Estimates, from a fitted model

ML-estimated bulk modulus B [GPa]:
Ca3SiH2: 40
PO2F (phosphenic fluoride): 15
NiPdO2: 180
K3Eu3Zn6Fe12As16: 51
Al3Sc0.98Y0.02: 90
CsBaSeClO7: 29
ZrSn3: 80
Gd3SbWO9: 130
IrC2 (space group Pmmn): 270
HoSbO4: 170
CeInO3: 150
CoCl2O6: 23
TiGa2S5: 40
Pb3ZnNb2O9 (lead zinc niobate): 110
Sn7Os3: 130
CaAs2 (space group P6_3/mmc): 45